Ge7As7P24 in P-1
functional: ML-r²SCAN+rVV10
formation energy: 0.01 eV atom⁻¹